Compound & Symmetry & Case & Theory & Median velocity of the phonons responsible for heat conduction [km s⁻¹] \\
\hline
HfSn$_3$O$_8$ & I$\bar{4}$ & T = 300 K & ML-DFT-r2SCAN & 2.93 \\
Zr3Sn2GeTe9 & Iba2 & at 300 K & ML-DFT-r2SCAN & 1.40 \\
Li$_4$Ga$_3$Sn$_3$O$_{12}$Br & P$\bar{4}$3n & T = 300 K & ML-DFT-r2SCAN & 2.42 \\
SrTm$_2$S$_4$ & Pnma & T = 300 K & ML-r2SCAN+rVV10 & 2.24 \\
Ba4CaSe5 & I4/mmm & at 300 K & ML-r2SCAN+rVV10 & 1.83 \\
MgZn$_2$WO$_6$ & R3 & T = 300 K & ML-DFT-r2SCAN & 3.03 \\
Tl$_4$Bi$_2$O$_9$ & P$\bar{3}$c1 & T = 300 K & ML-DFT-r2SCAN & 1.63 \\
La$_2$TaTeO$_8$ & P$\bar{1}$ & T = 300 K & ML-DFT-r2SCAN & 2.52 \\